Estimates, from a fitted model

Columns: ML-estimated band gap [eV]; ML-estimated high-frequency dielectric constant; ML-estimated bulk modulus [GPa]; ML-estimated point of fusion [kelvin]
Ta0.3Nb0.7O2F: 3.30 4.04 46 1366
BiO$_3$Tm: 2.91 5.1 90 1682
Ag$_3$HSe: 0.99 8.7 56 836
Al$_{0.75}$I$_{0.25}$: 1.72 8.5 37 964
BeCd$_4$O$_5$: 2.61 4.58 140 1639
InGeSb$_{0.02}$As$_{0.98}$Se: 0.81 10.1 36 989
C$_4$H$_{19}$Cs$_{19}$Hg$_7$Si$_4$S$_{19}$: 2.92 3.90 16 677
In$_{0.97}$K$_{0.03}$Br$_3$: 3.50 3.78 14 685
RbEuSeF: 2.20 3.65 35 1366
SmTlS3: 1.92 6.9 48 1220
CdIn$_2$KO$_{12}$V$_3$: 2.78 3.66 72 1414
HoIn$_3$S$_6$: 1.19 7.6 72 1350
Ba3Hf1.94Zr0.06O7: 4.82 4.07 130 2442
Er$_{0.995}$Pr$_{0.005}$I$_3$: 3.57 4.28 15 1186
WO$_{2.7}$F$_{0.3}$: 3.31 5.0 120 1541
GeSe0.8S0.2: 1.25 13.3 37 863
Ba$_6$Ni$_2$O$_{13}$Rb$_2$Si$_2$: 3.32 3.29 71 1738
CaO$_{11}$Ta$_2$V$_2$: 2.61 4.14 80 1689
monoclinic AuCsO$_4$ [C2/c]: 2.54 3.19 22 737
Rb2PtO3: 1.46 3.85 46 1164
MgO$_6$Pb$_3$: 1.94 5.8 110 1354
BeFe$_{1.9}$Zn$_{0.1}$O$_4$: 2.07 4.71 190 1662
SbCSe2F6: 3.25 2.97 12 385
Na$_3$Bi$_{0.96}$Fe$_{0.04}$O$_4$: 2.23 3.61 66 1262